According to ML-r2SCAN+rVV10 with HSE06 band edges, substitutional barium on the gold site in monoclinic Al₂Au₂Te₃S (#5) (in the growth that favours it most) (remark: further charges may be stable) has a defect formation energy with EF halfway between the VBM and CBM of 2.16 eV.
According to ML-r2SCAN with HSE06 band edges, a tellurium self-interstitial in tetragonal Mg₅TeS₄ (#139) (in the growth that favours it most) (remark: further charges may be stable) has a defect formation energy with EF halfway between the VBM and CBM of 4.13 eV.
At the ML-r2SCAN with HSE06 band edges level, substitutional silicon on the boron site in orthorhombic B₆AsP₅ (#21) (in the growth that favours it most) (remark: further charges may be stable) shows a defect formation energy with EF halfway between the VBM and CBM of 1.33 eV.
According to ML-r2SCAN with HSE06 band edges, substitutional chlorine on the oxygen site in monoclinic W₂BaTeO₉ (#4) (in the growth that favours it most) (remark: further charges may be stable) has a defect formation energy with EF halfway between the VBM and CBM of 0.88 eV.
At the ML model of the study of a defect (r2SCAN+rVV10, against HSE06's band edges) level, interstitial H in Li7Ag2As3 (Cc) (remark: further charges may be stable) shows a defect formation energy E_f (EF at midgap, most favorable chemical potentials) of 1.28 eV.
At the ML model of the study of a defect (r2SCAN+rVV10, against HSE06's band edges) level, interstitial H in MgHgZn2Te4 (I-42m) (remark: further charges may be stable) shows a defect formation energy E_f (EF at midgap, most favorable chemical potentials) of 1.89 eV.
According to an ML model of the study of a defect (r2SCAN, against HSE06's band edges), oxygen in an interstitial position in tetragonal AlGa₃N₄ (#121) (remark: further charges may be stable) has a defect formation energy E_f (EF at midgap, most favorable chemical potentials) of 5.18 eV.
At the ML model of the study of a defect (r2SCAN, against HSE06's band edges) level, magnesium in an interstitial position in rhombohedral Ti₂SrBaO₆ (#160) (remark: further charges may be stable) shows a defect formation energy E_f (EF at midgap, most favorable chemical potentials) of 0.53 eV.
According to ML-r2SCAN with HSE06 band edges, F on O's site in CdGa2Si2O8 (P-1) (in the growth that favours it most) (remark: further charges may be stable) has a defect formation energy with EF halfway between the VBM and CBM of -0.04 eV.
At the ML-r2SCAN with HSE06 band edges level, a magnesium self-interstitial in triclinic MgCrO₄·H₂O (#2) (in the growth that favours it most) (remark: further charges may be stable) shows a defect formation energy with EF halfway between the VBM and CBM of 1.49 eV.
According to an ML model of the study of a defect (r2SCAN+rVV10, against HSE06's band edges), interstitial H in ZnAs2 (P-421m) (remark: further charges may be stable) has a defect formation energy E_f (EF at midgap, most favorable chemical potentials) of 1.73 eV.
According to ML-r2SCAN with HSE06 band edges, substitutional fluorine on the oxygen site in cubic ZrCu₆O₈ (#225) (in the growth that favours it most) (remark: further charges may be stable) has a defect formation energy with EF halfway between the VBM and CBM of 0.68 eV.
At the ML-r2SCAN with HSE06 band edges level, a magnesium monovacancy in orthorhombic ZnPMg (#31) (in the growth that favours it most) (remark: further charges may be stable) shows a defect formation energy with EF halfway between the VBM and CBM of 0.79 eV.
According to ML-r2SCAN with HSE06 band edges, a calcium monovacancy in orthorhombic Ca₄Ba₃O₇ (#71) (in the growth that favours it most) (remark: further charges may be stable) has a defect formation energy with EF halfway between the VBM and CBM of 0.02 eV.
At the ML-r2SCAN+rVV10 with HSE06 band edges level, a gallium monovacancy in hexagonal GaScS₂ (#194) (in the growth that favours it most) (remark: further charges may be stable) shows a defect formation energy with EF halfway between the VBM and CBM of -0.35 eV.
At the ML-r2SCAN+rVV10 with HSE06 band edges level, substitutional tellurium on the oxygen site in tetragonal Bi₂OS₂ (#129) (in the growth that favours it most) (remark: further charges may be stable) shows a defect formation energy with EF halfway between the VBM and CBM of 2.59 eV.
At the ML-r2SCAN with HSE06 band edges level, substitutional copper on the zinc site in monoclinic TiZnY₂O₆ (#14) (in the growth that favours it most) (remark: further charges may be stable) shows a defect formation energy with EF halfway between the VBM and CBM of 0.30 eV.
At the ML-r2SCAN with HSE06 band edges level, an aluminum-on-iron antisite defect in monoclinic Bi₁₆Al₃₁FeP₁₆ (#5) (in the growth that favours it most) (remark: further charges may be stable) shows a defect formation energy with EF halfway between the VBM and CBM of 0.55 eV.
According to ML-r2SCAN+rVV10 with HSE06 band edges, a chlorine self-interstitial in tetragonal BiOCl (#129) (in the growth that favours it most) (remark: further charges may be stable) has a defect formation energy with EF halfway between the VBM and CBM of 3.75 eV.
At the ML-r2SCAN with HSE06 band edges level, As on S's site in AgAlSeS (Cc) (in the growth that favours it most) (remark: further charges may be stable) shows a defect formation energy with EF halfway between the VBM and CBM of 0.97 eV.
At the ML-r2SCAN with HSE06 band edges level, substitutional tin on the gallium site in hexagonal GaN (#186) (in the growth that favours it most) (remark: further charges may be stable) shows a defect formation energy with EF halfway between the VBM and CBM of 1.29 eV.
At the ML model of the study of a defect (r2SCAN, against HSE06's band edges) level, neon in an interstitial position in monoclinic TaON (#14) (remark: further charges may be stable) shows a defect formation energy E_f (EF at midgap, most favorable chemical potentials) of 4.21 eV.
According to ML-r2SCAN with HSE06 band edges, a silicon monovacancy in orthorhombic MgBa₃Si₂ (#72) (in the growth that favours it most) (remark: further charges may be stable) has a defect formation energy with EF halfway between the VBM and CBM of 0.40 eV.
According to ML-r2SCAN with HSE06 band edges, an oxygen self-interstitial in triclinic MgGe₂O₅ (#2) (in the growth that favours it most) (remark: further charges may be stable) has a defect formation energy with EF halfway between the VBM and CBM of 3.63 eV.
According to an ML model of the study of a defect (r2SCAN+rVV10, against HSE06's band edges), substitutional gold on the sulfur site in tetragonal CS₂ (#136) (remark: further charges may be stable) has a defect formation energy E_f (EF at midgap, most favorable chemical potentials) of 2.34 eV.
According to ML-r2SCAN+rVV10 with HSE06 band edges, Se vacancy in Mg2Hg2TeSe3 (C2) (in the growth that favours it most) (remark: further charges may be stable) has a defect formation energy with EF halfway between the VBM and CBM of 1.48 eV.
According to ML-r2SCAN with HSE06 band edges, substitutional fluorine on the oxygen site in cubic NbGaBa₂O₆ (#225) (in the growth that favours it most) (remark: further charges may be stable) has a defect formation energy with EF halfway between the VBM and CBM of -0.06 eV.
According to an ML model of the study of a defect (r2SCAN, against HSE06's band edges), interstitial O in HgGa4Sb4Te (R3m) (remark: further charges may be stable) has a defect formation energy E_f (EF at midgap, most favorable chemical potentials) of 1.79 eV.
According to ML-r2SCAN+rVV10 with HSE06 band edges, substitutional silicon on the phosphorus site in triclinic AgP₁₅ (#2) (in the growth that favours it most) (remark: further charges may be stable) has a defect formation energy with EF halfway between the VBM and CBM of 0.98 eV.
According to ML-r2SCAN+rVV10 with HSE06 band edges, substitutional cobalt on the tin site in hexagonal SnCsY₃Se₇ (#173) (in the growth that favours it most) (remark: further charges may be stable) has a defect formation energy with EF halfway between the VBM and CBM of 1.15 eV.
At the ML-r2SCAN with HSE06 band edges level, a carbon monovacancy in monoclinic K₂₃TlC₁₂N₂₄ (#8) (in the growth that favours it most) (remark: further charges may be stable) shows a defect formation energy with EF halfway between the VBM and CBM of 1.59 eV.
According to ML-r2SCAN+rVV10 with HSE06 band edges, substitutional nitrogen on the sulfur site in rhombohedral Bi₂Se₂S (#160) (in the growth that favours it most) (remark: further charges may be stable) has a defect formation energy with EF halfway between the VBM and CBM of 3.12 eV.